| formula | space group | theory | result |
|---|---|---|---|
| Li₂Zn₃F₈ | C2/m, No. 12 | ML-r²SCAN | electronic permittivity 2.17 |
| EuMgSbF | P4/nmm | ML-PBEsol+U | electronic permittivity 7.58 |
| Ba₂Sr₄In₂BiSb | R3, No. 146 | ML-HSEsol | electronic permittivity 11.6 |
| TeTiNb₂O₁₀ | Fddd, No. 70 | ML-r²SCAN | electronic permittivity by r2SCAN 4.97 |
| Rb₄CdCl₆ | R-3c, No. 167 | ML-r²SCAN | electronic permittivity by r2SCAN 2.55 |
| Sm₂MgSiO₆ | P2₁/c, No. 14 | ML-r²SCAN | electronic permittivity by r2SCAN 3.99 |
| La₂MgSiO₆ | R-3, No. 148 | ML-r²SCAN | electronic permittivity by r2SCAN 4.27 |
| Y3GaO6 | Cmc21 | ML-HSE06 | electronic permittivity 3.66 |
| YCuO₂ | P2₁/m, No. 11 | ML-HSE06 | electronic permittivity 4.28 |
| LaInCl₄ | Pnma, No. 62 | ML-HSE06 | electronic permittivity 3.88 |
| Zr₂Ti₂N₂O₅ | I-4, No. 82 | ML-HSE06 | electronic permittivity 6.38 |
| HfPH₂PdO₇ | P-1, No. 2 | ML-r²SCAN+U and HSE06 | electronic permittivity 3.47 |
| Sr2CuTeO6 | P-1 | ML-r²SCAN and HSE06 | electronic permittivity 3.81 |
| Be₂CdHgS₄ | R3m, No. 160 | ML-r²SCAN and r²SCAN+rVV10 | electronic permittivity 6.02 |
| KGeNbTe5 | P-1 | ML-HSE06, on the structure from r²SCAN+rVV10 | electronic permittivity in HSE06 13.4 |
| FeCuBr₄ | P-3, No. 147 | ML-r²SCAN+U+rVV10 and HSE06 | electronic permittivity 4.66 |
| Na4SiC3O10 | P-1 | ML-r²SCAN and HSE06 | electronic permittivity 2.23 |
| TiPoO4 | Pnna | ML-HSE06 | electronic permittivity 5.64 |
| Ba₂Zn₆Sn₃Ir₃O₂₀ | P4₂nm, No. 102 | ML-r²SCAN | electronic permittivity 6.28 |
| BaCa₂Co₂O₇ | R3, No. 146 | ML-HSE06 | electronic permittivity 6.32 |
| CeLuP₃S₉ | Pca2₁, No. 29 | ML-r²SCAN and r²SCAN+rVV10 | electronic permittivity 5.67 |
| BiMnSbS₄ | Cmc2₁, No. 36 | ML-r²SCAN | electronic permittivity by r2SCAN 10.2 |
| SrCaMgO₃ | C2/m, No. 12 | ML-r²SCAN and HSE06 | electronic permittivity 3.32 |
| Cu₃GaAl₂Se₆ | C2, No. 5 | ML-r²SCANh | electronic permittivity 6.88 |
| YMg₃FeF₁₁ | P1, No. 1 | ML-HSE06 | electronic permittivity 2.04 |
| CaYAsS | R3m, No. 160 | ML-r²SCAN | electronic permittivity by r2SCAN 7.93 |
| Ca₈Ga₈AsO₈N₇ | P1, No. 1 | ML-r²SCAN | electronic permittivity by r2SCAN 4.68 |
| Al₃Fe₂RhSe₃S₇ | Cm, No. 8 | ML-r²SCAN | electronic permittivity by r2SCAN 12.4 |
| ordered In₀.₂₅Ga₀.₇₅P | P-43m, No. 215 | ML-HSE06 | electronic permittivity 9.0 |
| Ba2FeOsO6 | R-3m | ML-HSE06 | electronic permittivity 5.58 |
| Li₃AlN₂ | Cmce, No. 64 | ML-r²SCAN | electronic permittivity by r2SCAN 4.19 |
| BaTa₂O₆ | P-31m, No. 162 | ML-HSE06 | electronic permittivity 3.47 |